Crystal  Symmetry  Functional  Highest phonon frequency [cm-1]
CrAgGe₂Se₆  C2  ML-r2SCAN+rVV10  311
Tl4Hg2O  Fd-3m  ML-DFT (r2SCAN)  298
Fe₂Ta  Cmcm  ML-DFT (r2SCAN)  326
HgNb₃MgYSe₈  I4̄2d  ML-r2SCAN+rVV10  319
Ce₂Rb₂Se₅  C2/c  ML-r2SCAN+rVV10  212
barium hydride  P2₁3  ML-DFT (r2SCAN)  1104
Gd6Hf3Bi2Se2O24  P-1  ML-DFT (r2SCAN)  793
AgCoCrCs₂Cl₈  P1  ML-r2SCAN+U  340
VPt  Cmmm  ML-DFT (r2SCAN)  290
PtSrBa₂K₂F₁₂  P1  ML-DFT (r2SCAN)  557
K2CrF6  Fm-3m  ML-r2SCAN+U  678
YZnPO  P4/nmm  ML-DFT (r2SCAN)  602